Properties predicted by machine learning

With ML-r²SCAN+U, we obtain for the orthorhombic Ba$_{2}$Mg$_{3}$O$_{8}$ (103) surface [P2$_{1}$2$_{1}$2$_{1}$, No. 19] (from the bulk band edges) an ionization potential of 4.60 eV. With ML-r²SCAN+rVV10, we obtain for the (11-26) surface of CaLaPS [R3m] (from the bulk band edges) an ionization potential of 4.17 eV.